At the ML-r²SCAN level, antimony pentoxide (Sb2O5) (space group Pmma) shows an electron density of states mass of 0.235 m_e.

At the ML-r2SCAN+rVV10 level, antimony trisulfide (Sb2S3) (space group C2/m) shows an electron density of states mass of 0.67 m_e.

At the ML-r²SCAN level, Sc2SeO6 (space group P42/mnm) shows an electron density of states mass of 0.92 m_e.

At the ML-r2SCAN+rVV10 level, C10H12Ba2N2S10 (space group P2_1/c) shows an electron density of states mass of 5.3 m_e.